# Predictions of a model fitted to DFT for possibly hypothetical materials

TiHSBr (space group R3m)
functional: ML-r2SCAN+rVV10 shifted to the HSE06 gap
ordinary index n$_{o}$ at 589 nm (E ⊥ c): 3.5

NiRhC$_{2}$ (space group Fm-3m)
functional: ML-DFT (r2SCAN)
total density of states (TDOS) at E$_{F}$: 0.51 per eV per atom

LaCuC3 (space group Cmmm)
functional: ML-DFT (r2SCAN)
hyperbolic window width: 0.00 eV

I4/m Nb4N5(100) on P4/nmm SrTiN2(001)
functional: ML-r2SCAN+rVV10 with HSE06 band edges
remark: this method failed a lab check
E$_{F}$ − E$_{v}$ at the interface: 1.7 eV

spinel Mg$_{2}$GeO$_{4}$(110) deposited on orthorhombic YBO$_{3}$(100)
functional: ML-r2SCAN+rVV10
interface dipole potential: 1.4 eV

Dy5Se6 (space group R-3m)
functional: ML-r2SCAN+rVV10
imaginary part of the interband dielectric function at 1.25 eV: 5.6

BaZn(TeO$_{3}$)Cl$_{2}$ (space group Pnma)
functional: ML-DFT (r2SCAN)
m$_{dh}$*: 10 m₀

Mn$_{22}$Nb$_{2}$Cr$_{7}$Co$_{9}$ (space group Cm)
functional: ML-DFT (r2SCAN)
S-wave velocity V$_{S}$: 3.3 km/s